These calculated values have been blurred a little, so none is exact

With approximate HSE, we obtain for F on O's site next to Nb on Ti's site in rutile TiO2 (space group P42/mnm) (remark: sensitive to the host's soft mode) a trap depth E_c − E_t (+/2+) of 0.44 eV.
With approximate HSE, we obtain for a complex of Al incorporated on the Hf sublattice and Ta incorporated on the Hf sublattice in ordered Hf0.5Zr0.5O2 (space group Pc, #7) (compositionally ordered alloy) a trap depth E_c − E_t (-/0) of 0.47 eV.